Estimates for ideal, clean interfaces

Q: What does ML-r²SCAN+rVV10 give for Cmcm ZrSi2(010) on P4/nmm ThOTe(001) (remark: this method failed a lab check: work of separation)?
A: The work of separation per unit area is 1.2 J/m2.

Q: What does ML-r²SCAN+rVV10 give for Ru(101̄0) [P6₃/mmc] on Pd₃Te₂(110) [Cmcm]?
A: The work of separation per unit area is 3.2 J/m2.

Task: estimate the ML-r²SCAN+rVV10 result for PtAs₂(100) [Pa3̄] on LaAsTe(101) [Pnma].
Answer: work of separation per unit area 0.8 J/m2

Task: estimate the ML-r²SCAN+rVV10 result for Pt₃Si(111̄) [C2/m] on PaIr₃(100) [Pm3̄m].
Answer: work of separation per unit area 4.1 J/m2

Task: estimate the ML-r²SCAN+rVV10 result for CoSi(100) [P2₁3] on MgO(100) [Fm3̄m] (remark: this method failed a lab check: work of separation).
Answer: work of separation per unit area 1.3 J/m2

Task: estimate the ML-r²SCAN+rVV10 result for Ni₂In₃(101̄0) [P3̄m1] on ScCl₃(0001) [R3̄] (remark: this method failed a lab check: work of separation).
Answer: work of separation per unit area 0.3 J/m2

Task: estimate the ML-r²SCAN+rVV10 result for P63/mmc ZrNi3(0001) on F-43m CdTe(111)A (remark: this method failed a lab check: work of separation).
Answer: work of separation per unit area 1.7 J/m2

Task: estimate the ML-r²SCAN+rVV10 result for Al(111) [Fm3̄m] on Cr₂O₃(0001) [R3̄c] (remark: this method failed a lab check: work of separation).
Answer: work of separation per unit area 2.7 J/m2

Task: estimate the ML-r²SCAN+rVV10 result for Cr(110) [Im3̄m] on NaHoS₂(0001) [R3̄m] (remark: this method failed a lab check: work of separation).
Answer: work of separation per unit area 1.2 J/m2

Task: estimate the ML-r²SCAN+rVV10 result for TiGa₃(112) [I4/mmm] on VB₂(101̄2) [P6/mmm].
Answer: work of separation per unit area 3.5 J/m2

Task: estimate the ML-r²SCAN+rVV10 result for Pt(100) [Fm3̄m] on Co₂MnSi(111) [Fm3̄m].
Answer: work of separation per unit area 5 J/m2

Q: What does ML-r²SCAN+rVV10 give for PaIr₃(111) [Pm3̄m] on NiS(101̄1) [R3m]?
A: The work of separation per unit area is 3 J/m2.

Task: estimate the ML-r²SCAN+rVV10 result for Nb₂GaC(0001) [P6₃/mmc] on Al(111) [Fm3̄m].
Answer: work of separation per unit area 3.8 J/m2

Task: estimate the ML-r²SCAN+rVV10 result for Pm-3m HoRh(110) on P6/mmm TiB2(10-12).
Answer: work of separation per unit area 3.4 J/m2

Task: estimate the ML-r²SCAN+rVV10 result for CaCl₂(100) [Pnnm] on NaH(100) [Fm3̄m].
Answer: work of separation per unit area 0.2 J/m2

Q: What does ML-r²SCAN+rVV10 give for HfH₂(112) [I4/mmm] on K₃P(0001) [P6₃/mmc] (remark: this method failed a lab check: work of separation)?
A: The work of separation per unit area is 1 J/m2.

Q: What does ML-r²SCAN+rVV10 give for TiGe₂(010) [Fddd] on W(110) [Im3̄m]?
A: The work of separation per unit area is 4 J/m2.

Q: What does ML-r²SCAN+rVV10 give for HoRh(110) [Pm3̄m] on SiO₂(110) [I4̄2d] (remark: this method failed a lab check: work of separation)?
A: The work of separation per unit area is 2.6 J/m2.

Q: What does ML-r²SCAN+rVV10 give for Rb₂Te(110) [Fm3̄m] on LaYO₃(100) [Pnma]?
A: The work of separation per unit area is 0.8 J/m2.

Task: estimate the ML-r²SCAN+rVV10 result for Ni(100) [Fm3̄m] on NbPd₃(101) [I4/mmm].
Answer: work of separation per unit area 5.1 J/m2

Q: What does ML-r²SCAN+rVV10 give for I4/mcm Ni2B(101) on I4/mcm Mo5Si3(100)?
A: The work of separation per unit area is 4.7 J/m2.

Q: What does ML-r²SCAN+rVV10 give for Hf₅Ge₃(101̄0) [P6₃/mcm] on SiC(110) [F4̄3m] (remark: this method failed a lab check: work of separation)?
A: The work of separation per unit area is 4.5 J/m2.

Q: What does ML-r²SCAN+rVV10 give for YIr₂(110) [Fd3̄m] on Pt(100) [Fm3̄m]?
A: The work of separation per unit area is 4.5 J/m2.

Task: estimate the ML-r²SCAN+rVV10 result for Pa(110) [I4/mmm] on MnIr(112) [P4/mmm].
Answer: work of separation per unit area 4.6 J/m2

Q: What does ML-r²SCAN+rVV10 give for InTe(111) [Fm3̄m] on As(0001) [R3̄m]?
A: The work of separation per unit area is 0.4 J/m2.

Task: estimate the ML-r²SCAN+rVV10 result for VN(100) [Fm3̄m] on InBr(010) [Cmcm] (remark: this method failed a lab check: work of separation).
Answer: work of separation per unit area 0.5 J/m2

Q: What does ML-r²SCAN+rVV10 give for ThOS(001) [P4/nmm] on Cu₂ZnSnS₄(001) [I4̄]?
A: The work of separation per unit area is 0.8 J/m2.

Q: What does ML-r²SCAN+rVV10 give for PtSi(100) [Pnma] on Y₃Ge₅(011) [Fdd2]?
A: The work of separation per unit area is 2.4 J/m2.

Task: estimate the ML-r²SCAN+rVV10 result for Pnma TcP3(100) on P-3m1 Mg3Nb6O11(0001).
Answer: work of separation per unit area 1.4 J/m2

Q: What does ML-r²SCAN+rVV10 give for C(0001) [P6₃/mmc] on Ti₂GaN(0001) [P6₃/mmc]?
A: The work of separation per unit area is 2.2 J/m2.

Q: What does ML-r²SCAN+rVV10 give for La₂Hf₂O₇(110) [Fd3̄m] on InGaSb₂(100) [P4̄m2] [zincblende (110)]?
A: The work of separation per unit area is 0.5 J/m2.

Q: What does ML-r²SCAN+rVV10 give for CaZnF₄(001) [I4₁/a] on La₃TaO₇(100) [Cmcm]?
A: The work of separation per unit area is 0.6 J/m2.